Estimates, from a fitted model

For each compound: ML-estimated band gap energy [eV]; ML-estimated bulk modulus [GPa]
O9Sb3Y = 3.72 159
Al2Ga3Ho9Te21 = 0.94 43.1
Gd1.2Sm0.8Pb2O7 = 2.65 155
Cs2Nb0.97V0.03CuSe4 = 2.06 18.4
NaAs = 1.11 26.3
GaO4V = 3.03 111
Zn0.01Cd0.99Sb = 0.47 46.5
Sm0.88Nd0.12ScO3 = 5.51 175